Surrogate-model predictions

We ran ML-HSE06 on the 1NN complex of interstitial Be with O at an interstitial site in ZB GaAs (remark: shallow levels aren't counted) and found that its ε(+2/0) − E_V is 1 eV.